Estimated by a model fitted to DFT

estimated HSE run on monoclinic ZrO2 (P21/c), interstitial Ni next to interstitial O (remark: shallow levels aren't counted) finished: transition level above valence band (+2/0) = 1.92 eV
estimated HSE run on θ-alumina (No. 12), Fe_i diffusion, q=0 finished: migration barrier = 0.14 eV
ML-estimated r²SCAN run on 3C-silicon carbide (No. 216), vanadium–vacancy pair moving on the silicon sublattice, q=0 finished: migration barrier = 4.99 eV
surrogate HSE run on gallium phosphide (GaP), substitutional sodium on the gallium site neighboring substitutional magnesium on the gallium site finished: binding energy (positive if they attract) (Mg_Ga(-1) + Na_Ga(0) → Mg_Ga–Na_Ga(-1)) = 0.24 eV